These notes report only estimates from a machine-learned model of what the named methods would give, not calculations or measurements. Some random noise has been added.

The surrogate HSE06 binding energy of the complex for neutral defects (positive if bound) for a complex of a vacancy on the carbon sublattice and a bromine atom occupying a carbon lattice site in 4H-SiC (No. 186) is 3.09 eV.
This section concerns the Ru_Si–Sc_i pair in 3C-carborundum, whose binding energy (positive if they attract) (between neutral defects) in surrogate HSE06 is 4.27 eV.
The surrogate HSE06 result for the pairing energy (neutral defects, positive = bound) of a defect pair of an Y substitutional on Al and a Zn substitutional on Al in theta-aluminum(III) oxide is 0.9 eV.
[surrogate HSE06] The binding energy of the complex (neutral defects, > 0 is attractive) for the La_Y–N_i pair in C-type Y2O3 is 0.8 eV.
As for Cl on O's site next to interstitial Ag in rhombohedral LaAlO3 (R-3c), the binding energy (positive if they attract) (between neutral defects) with surrogate HSE06 comes out at about 0.2 eV.
When Cd on Zn's site next to interstitial Au in ZnTe (F-43m) is treated with surrogate HSE06, the complex binding energy for neutral defects (positive = bound) is 0.62 eV.
In the case of the As-N pair (As$_{\mathrm{O}}$–N$_{\mathrm{O}}$) in C-type Sc$_{2}$O$_{3}$, the E$_{b}$ (neutral defects, positive if bound) from surrogate HSE06 is 0.5 eV.
Turning to the (Ag_Si + Ptᵢ) complex in 4H-SiC, the surrogate HSE06 binding energy of the complex (positive if bound) for neutral defects amounts to 4.2 eV.
With exchange and correlation described by surrogate HSE06, the pairing energy (neutral pair from neutral constituents, positive means attraction) for the chromium–hydrogen complex (Cr_i–H_O) in monoclinic hafnium(IV) oxide is 2.4 eV.
Surrogate HSE06 puts the E_b (neutral pair from neutral constituents, energy cost of separating the pair) for Mg on Ti's site next to interstitial Ag in tetragonal SrTiO3 (I4/mcm) at 3.75 eV.
For the binding energy of the complex for neutral pair from neutral constituents (energy released on pairing) for $\mathrm{V_{Ge}}$-$\mathrm{Ag_{i}}$ in rutile GeO$_2$ (P4$_2$/mnm), the surrogate HSE06 value is 9.5 eV.
